Surrogate-model predictions

surrogate DFT-HSE06 run on zinc telluride (space group F-43m), vacancy-mediated germanium diffusion on the zinc sublattice, zinc-blende, neutral charge state finished: migration barrier = 1.82 eV